# Output of a DFT surrogate for known or invented materials

GaSnSiP (Cc), temperature: 300 | ML-r²SCAN+rVV10 | isotopically pure average lattice thermal conductivity at 300 K (r2SCAN, BTE) 36 W/m·K
MgSc2Al2Co2F18 (R-3), at 300 kelvin | ML-r²SCAN+U | lattice thermal conductivity κ_pure of isotopically pure material 4.0 W/m·K
Rb7H5Se (Cmcm), at 300 kelvin | ML-DFT (r2SCAN) | lattice thermal conductivity κ_pure of isotopically pure material 0.79 W/m·K
Zn2RuF8 (C2/m), at 300 K | ML-DFT (r2SCAN) | lattice thermal conductivity κ_pure of isotopically pure material 3.16 W/m·K
ordered Cd0.25Zn0.75S (I-42m), at 300 kelvin | ML-r²SCAN+rVV10 | lattice thermal conductivity κ_pure of isotopically pure material 14.0 W/m·K
ordered Ca0.25Ba0.75Se (Cm) | ML-r²SCAN+rVV10 | isotopically pure average lattice thermal conductivity at 300 K (r2SCAN, BTE) 2.97 W/m·K
YCuTe2 (P3m1) | ML-r²SCAN+rVV10 | isotopically pure average lattice thermal conductivity at 300 K (r2SCAN, BTE) 3.9 W/m·K
copper tantalum sulfide (Cu3TaS4) (P-43m) | ML-DFT (r2SCAN) | isotopically pure average lattice thermal conductivity at 300 K (r2SCAN, BTE) 4.9 W/m·K
ZnHgSiO4 (Pnma), temperature: 300 | ML-DFT (r2SCAN) | isotopically pure average lattice thermal conductivity at 300 K (r2SCAN, BTE) 2.15 W/m·K
Pu3InTe12As4 (P4_2/mnm) | ML-DFT (r2SCAN) | isotopically pure average lattice thermal conductivity at 300 K (r2SCAN, BTE) 0.66 W/m·K
CsLaSe2 (R-3m) | ML-r²SCAN+rVV10 | isotopically pure average lattice thermal conductivity at 300 K (r2SCAN, BTE) 2.59 W/m·K
K2AgSb (C2/c), temperature: 300 | ML-DFT (r2SCAN) | isotopically pure average lattice thermal conductivity at 300 K (r2SCAN, BTE) 0.83 W/m·K